BaLuCuS3 [Cmcm] / ML-r²SCAN+rVV10 (remark: without LO-TO splitting) / highest phonon wavenumber at q = 0 (without LO–TO splitting): 308 cm-1
cubic SrO(100) on top of hexagonal WSe2(0001) / ML-r²SCAN+rVV10 (remark: this method failed a lab check) / work of separation per unit area: 0.40 J m⁻²
ML SnO supported on Sn(101) / ML-r²SCAN+rVV10 / work of adhesion W_adh for rigid separation: 0.34 J m⁻²
Li on ZnO(0001) / ML-DFT-r2SCAN / interfacial energy γ: -6.66 J m⁻²
In0.3125Ga0.6875As0.0625Sb0.9375/InSb interface on a (001) GaSb substrate / ML-HSE06 + SOC (remark: this method failed a lab check) / valence-band edge of In0.3125Ga0.6875As0.0625Sb0.9375 above that of InSb: -0.24 eV
ErTa3TcSbAs2 [C222] / ML-DFT-r2SCAN / bare plasma frequency ω_pl: 2.54 eV
strontium zinc niobium oxide (Sr3ZnNb2O9) [C2/m, #12] / ML-r²SCAN+U / effective hole mass: 1.62 m_e
tetragonal CuMnAs(100)/hexagonal BN(0001) stack, coincidence cell 2 / ML-r²SCAN+rVV10 with HSE06 band edges (remark: this method failed a lab check) / φ_Bn: 2.48 eV
bismuth sulfide (Bi2S3) [R-3m, #166], Va_Bi migration, ion charge: 3, path: the easiest / ML-HSE06 on a learned potential's paths / migration energy: 1.19 eV
Y4In3SiPd2 [Immm] / ML-DFT-r2SCAN / formation energy per atom: -0.76 eV atom⁻¹
chromium yttrium germanide (Cr4Y2Ge) [P-3m1, #164] / ML-DFT-r2SCAN / predicted E_g: 0.00 eV
Sc-Ni-Au compound Sc3Ni2Au3 [Cmcm, #63] / ML-DFT-r2SCAN / resistivity ρ at 300 K: 37.4 micro-ohm cm
Ge/GaAs0.0625P0.4375Sb0.5 interface on a (001) InP substrate / ML-HSE06 + SOC (remark: this method failed a lab check) / valence-band edge of Ge above that of GaAs0.0625P0.4375Sb0.5: 0.39 eV
Pd-Pt-Al compound PdPt3Al4 [R3, #146] / ML-DFT-r2SCAN / modulus of elasticity in shear: 81 GPa
Ag5AlS4 [Cc], (111) surface / ML-DFT-r2SCAN / surface energy per unit area: 0.36 J m⁻²
CuTe on ZnS(001) / ML-DFT-r2SCAN / interfacial energy γ: 0.74 J m⁻²